Machine-learning estimates, not calculations

When I4/mmm Ca4As2O(001) on Fm-3m MnS(100) is calculated with ML-estimated r2SCAN+rVV10, the work of separation is 0.7 J/m².